Machine-learning estimates, not calculations

Within estimated HSE06 hybrid DFT, S on N's site next to W on Ga's site in wurtzite GaN [P63mc] (remark: shallow levels aren't counted) is found to have a trap level Et − Ev (+2/+1) of 2.15 eV.
Within surrogate HSE06 hybrid DFT, the Nb_Ga–O_i pair in InGaZnO4 (IGZO) [P2/m, no. 10] (modeled as an ordered alloy) (remark: shallow levels aren't counted) is found to have a trap level Et − Ev (+2/0) of 1.74 eV.
The Fe_Hf–Sr_Hf pair in o-hafnia [Pca21, no. 29] was studied in ML-estimated HSE06 hybrid DFT (remark: shallow levels aren't counted), where its trap level Et − Ev (+1/0) equals 0.71 eV.
The I_O–Si_In pair in bixbyite indium(III) oxide was studied in ML-predicted HSE06 hybrid DFT (remark: shallow levels aren't counted), where its trap level Et − Ev (+4/+2) equals 0.45 eV.
Within surrogate HSE06 hybrid DFT, the complex formed by Ge replacing Al and the vanadium interstitial in corundum (aluminum oxide) (remark: shallow levels aren't counted) is found to have a trap level Et − Ev (+3/+2) of 3.5 eV.
Within surrogate HSE06 hybrid DFT, the B_Al–Cr_i pair in AlN (aluminum nitride) (remark: shallow levels aren't counted) is found to have a trap level Et − Ev (0/-1) of 5.38 eV.
Within ML-predicted HSE06 hybrid DFT, Be on C's site next to Ge on Si's site in 4H-SiC [P63mc] (remark: shallow levels aren't counted) is found to have a trap level Et − Ev (+1/0) of 0.42 eV.
The Cr_i–F_i pair in alpha-quartz silica was studied in ML-predicted HSE06 hybrid DFT (remark: shallow levels aren't counted), where its trap level Et − Ev (+1/0) equals 3.84 eV.
A vacancy of Te next to interstitial N in zinc-blende CdTe [F-43m] was studied in ML-estimated HSE06 hybrid DFT (remark: shallow levels aren't counted), where its trap level Et − Ev (+1/-1) equals 1.31 eV.
The Ti_Ge–v_O pair in tetragonal germania was studied in surrogate HSE06 hybrid DFT (remark: shallow levels aren't counted), where its trap level Et − Ev (+2/0) equals 2.64 eV.
The complex formed by C replacing O and the vanadium interstitial in β-gallium(III) oxide [C2/m, no. 12] was studied in estimated HSE06 hybrid DFT (remark: shallow levels aren't counted), where its trap level Et − Ev (0/-1) equals 4.01 eV.
The complex formed by Se at a substitutional site and the vanadium interstitial in Si (silicon) was studied in ML-HSE06 hybrid DFT (remark: shallow levels aren't counted), where its trap level Et − Ev (+1/0) equals 0.97 eV.